formula & symmetry & system & functional & remark & result \\
\hline
amorphous germanium-silicon-arsenic-selenium (18 at.% Ge, 10 at.% Si, 5 at.% As and 67 at.% Se) & - & - & ML-r²SCAN+rVV10 & a learned potential made the glass & Young's modulus 13.5 GPa \\
V3Ru on amorphous HfO2 & - & - & ML-r²SCAN & a learned potential made the glass & unrelaxed work of separation 3.17 J/m² \\
InGaAs2 (001) covered by ReO3 & - & - & ML-r²SCAN & - & interface energy -0.52 J/m² \\
NbZr5Si4 & P4/m & (111) surface & ML-r²SCAN & - & work function 4.06 eV \\
(01-15) Zr2DyO2 surface & #166 & - & ML-r²SCAN & - & surface energy 1.26 J/m² \\
Fe2AlGe & Fm-3m & - & ML-r²SCAN & - & plasma frequency 4.03 eV \\
NiZn2LiO8 & #148 & - & ML-r²SCAN+U & without LO-TO splitting & highest zone-center phonon frequency 953 cm⁻¹ \\
La2O2S & #164 & S on the O site (S_O) & ML-r²SCAN with HSE06 band edges & further charges may be stable & transition level above valence band (0/-1) 3.87 eV \\
(110) BeGeGa2N4 surface & #121 & - & ML-r²SCAN & - & ionization potential 5.96 eV \\
Ti6BSb2 & #189 & - & ML-r²SCAN & - & bulk modulus 133 GPa \\
amorphous germanium-silicon-arsenic-selenium (39 at.% Ge, 3 at.% Si, 21 at.% As and 37 at.% Se) & - & - & ML-r²SCAN+rVV10 & a learned potential made the glass & Young's modulus 33.1 GPa \\
Na (110) on a rutile-structured MgF2 (110) substrate & - & - & ML-r²SCAN+rVV10 with HSE06 band edges & - & electron barrier 1.47 eV \\
LuLiF4 & #62 & - & ML-r²SCAN & - & static dielectric constant 8.4 \\
(103) ZnSiP2 surface & #122 & - & ML-r²SCAN & - & ionization potential 5.57 eV \\
PtS & P42/m & N on S's site, in the growth that favours it most & ML-r²SCAN with HSE06 band edges & further charges may be stable & formation energy with Fermi level in mid gap 3.50 eV \\
ThMg4S6 & #199 & - & ML-r²SCAN & without LO-TO splitting & highest zone-center phonon frequency 376 cm⁻¹ \\
Ni9CaGe2 & #141 & - & ML-r²SCAN & - & shear modulus 70 GPa \\
Al2Pd4ScY & #187 & - & ML-r²SCAN & - & bulk modulus 118 GPa \\
(111) Au6PdHf surface & #123 & - & ML-r²SCAN & - & work function 4.78 eV \\
monolayer MoSe2 on Ni(100) & - & - & ML-r²SCAN+rVV10 & - & unrelaxed work of separation 1.44 J/m² \\
InAlAs (50% In)/In0.375Al0.625As0.75P0.25 heterojunction on Al0.9375Ga0.0625P(001) & - & - & ML-HSE06 + spin-orbit coupling & this method failed a lab check & hole barrier from the first layer into the second 0.22 eV \\
TaAlGaLiTe6 & #33 & - & ML-r²SCAN+rVV10 & - & shear modulus 12.7 GPa \\
Mg15Zn & R-3m & - & ML-r²SCAN & - & bulk modulus 40.6 GPa \\
Zn4PdSr & #51 & - & ML-r²SCAN & - & shear modulus 21.4 GPa \\